Approximate values from a learned model for possibly hypothetical materials (not calculations)

In0.25Ga0.75P0.3125Sb0.6875/AlP on GaSb(110) by ML-HSE06+SOC (remark: this method failed a lab check) => valence band discontinuity ΔE_v (positive if higher in In0.25Ga0.75P0.3125Sb0.6875) 0.91 eV
junction between GaSb and In0.125Al0.3125Ga0.5625Sb (substrate: InP0.625Sb0.375(001)) by ML-HSE06+SOC (remark: this method failed a lab check) => valence band discontinuity ΔE_v (positive if higher in GaSb) 0.11 eV
junction between AlP1−xSbx (x = 0.9375) and GaSb (substrate: GaSb(001)) by ML-HSE06+SOC (remark: this method failed a lab check) => valence band discontinuity ΔE_v (positive if higher in AlP0.0625Sb0.9375) -0.50 eV
In0.625Al0.375As/In0.6875Ga0.3125As0.5Sb0.5 on InP(001) by ML-HSE06+SOC (remark: this method failed a lab check) => valence band discontinuity ΔE_v (positive if higher in In0.625Al0.375As) -0.80 eV
junction between InxGa1−xP (x = 0.3125) and AlxGa1−xP (x = 0.6875) (substrate: AlAs(110)) by ML-HSE06+SOC (remark: this method failed a lab check) => valence band discontinuity ΔE_v (positive if higher in In0.3125Ga0.6875P) 0.30 eV
junction between InxGa1−xAs (x = 0.8125) and InAs1−xPx (x = 0.75) (substrate: InP(001)) by ML-HSE06+SOC (remark: this method failed a lab check) => valence band discontinuity ΔE_v (positive if higher in In0.8125Ga0.1875As) 0.37 eV
junction between In0.6875Al0.0625Ga0.25As and GaSb (substrate: InP(001)) by ML-HSE06+SOC (remark: this method failed a lab check) => valence band discontinuity ΔE_v (positive if higher in In0.6875Al0.0625Ga0.25As) -0.82 eV
junction between Si1−xGex (x = 0.65625) and ZnS1−xTex (x = 0.5625) (substrate: GaAs(001)) by ML-HSE06+SOC (remark: this method failed a lab check) => valence band discontinuity ΔE_v (positive if higher in Si0.34375Ge0.65625) 0.64 eV